crystal; space group; system; theory; remark; result
YScO3; Pnma; F on O's site, in the growth that favours it most; ML-r²SCAN with HSE06 band edges; further charges may be stable; formation energy with Fermi level in mid gap -0.93 eV
Ca3SeS2; P-3m1; Dy_{Ca}, Δμ at the growth limit of lowest defect ΔH_f; ML-r²SCAN with HSE06 band edges; further charges may be stable; formation energy with Fermi level in mid gap -0.98 eV
Sn2Ge4O9F2; C2/m; F on O's site, in the growth that favours it most; ML-r²SCAN with HSE06 band edges; further charges may be stable; formation energy with Fermi level in mid gap 0.69 eV
Sr4LiNb2ReO13; Cmc21; Vac_{O}, Δμ at the growth limit of lowest defect ΔH_f; ML-r²SCAN with HSE06 band edges; further charges may be stable; formation energy with Fermi level in mid gap -1.44 eV
Li2CeCu2S4; C2/m; Ce on Li's site, in the growth that favours it most; ML-r²SCAN+rVV10 with HSE06 band edges; further charges may be stable; formation energy with Fermi level in mid gap 1.56 eV
BeSiS2; I-42d; interstitial Be, in the growth that favours it most; ML-r²SCAN with HSE06 band edges; further charges may be stable; formation energy with Fermi level in mid gap 2.89 eV
AgGaSiS4; I-4; P_{Si}, Δμ at the growth limit of lowest defect ΔH_f; ML-r²SCAN with HSE06 band edges; further charges may be stable; formation energy with Fermi level in mid gap 0.80 eV
RhGeTe3; R-3; P on Te's site, in the growth that favours it most; ML-r²SCAN+rVV10 with HSE06 band edges; further charges may be stable; formation energy with Fermi level in mid gap 1.12 eV
Sr(AsF6)F; P-1; Vac_{F}, Δμ at the growth limit of lowest defect ΔH_f; ML-r²SCAN with HSE06 band edges; further charges may be stable; formation energy with Fermi level in mid gap 0.70 eV
GeP; C2/m; H_{i}; an ML model of the study of a defect (r²SCAN+rVV10, against HSE06's band edges); further charges may be stable; defect's formation energy in mid-gap, under the growth that favours it 1.54 eV
NaTl2VO4; Pmn21; Se_{O}; an ML model of the study of a defect (r²SCAN+rVV10, against HSE06's band edges, with one trapped carrier's self-interaction removed); further charges may be stable; defect's formation energy in mid-gap, under the growth that favours it 1.13 eV
SrLaAgSe3; Pnma; Vac_{Se}, Δμ at the growth limit of lowest defect ΔH_f; ML-r²SCAN+rVV10 with HSE06 band edges; further charges may be stable; formation energy with Fermi level in mid gap 2.53 eV
Ag2CdSnSe2S2; C2; Co_{i}; an ML model of the study of a defect (r²SCAN+rVV10, against HSE06's band edges); further charges may be stable; defect's formation energy in mid-gap, under the growth that favours it 1.64 eV
Gd6SeO12; P2/m; O vacancy, in the growth that favours it most; ML-r²SCAN with HSE06 band edges; further charges may be stable; formation energy with Fermi level in mid gap 1.48 eV
MgCdBe2Te4; I-4; Na_{i}; an ML model of the study of a defect (r²SCAN, against HSE06's band edges); further charges may be stable; defect's formation energy in mid-gap, under the growth that favours it 1.45 eV
ordered GeSe0.25S0.75; P-1; N_{Se}, Δμ at the growth limit of lowest defect ΔH_f; ML-r²SCAN+rVV10 with HSE06 band edges; further charges may be stable; formation energy with Fermi level in mid gap 1.60 eV
MgNi3S4; P-1; N_{S}, Δμ at the growth limit of lowest defect ΔH_f; ML-r²SCAN with HSE06 band edges; further charges may be stable; formation energy with Fermi level in mid gap 2.72 eV
cinnabar HgTe; -; La_{Hg}, Δμ at the growth limit of lowest defect ΔH_f; ML-r²SCAN+rVV10 with HSE06 band edges; further charges may be stable; formation energy with Fermi level in mid gap 1.08 eV
Ba3P2S8; P21/c; Vac_{Ba}, Δμ at the growth limit of lowest defect ΔH_f; ML-r²SCAN+rVV10 with HSE06 band edges; further charges may be stable; formation energy with Fermi level in mid gap 0.53 eV
AgCrTiS4; P2/m; Ag_{S}, Δμ at the growth limit of lowest defect ΔH_f; ML-r²SCAN with HSE06 band edges; further charges may be stable; formation energy with Fermi level in mid gap 1.35 eV
ordered Mg0.5Zn0.5Se; I-42d; Al_{Zn}, Δμ at the growth limit of lowest defect ΔH_f; ML-r²SCAN+rVV10 with HSE06 band edges; further charges may be stable; formation energy with Fermi level in mid gap -0.39 eV
ordered Bi2Se0.75S2.25; P-1; Li_{i}; an ML model of the study of a defect (r²SCAN+rVV10, against HSE06's band edges); further charges may be stable; defect's formation energy in mid-gap, under the growth that favours it -0.06 eV
Na3BP2; P21/c; H_{i}, Δμ at the growth limit of lowest defect ΔH_f; ML-r²SCAN with HSE06 band edges; further charges may be stable; formation energy with Fermi level in mid gap 1.33 eV
ScAlO3; Pnma; Mg_{Sc}, Δμ at the growth limit of lowest defect ΔH_f; ML-r²SCAN with HSE06 band edges; further charges may be stable; formation energy with Fermi level in mid gap -0.48 eV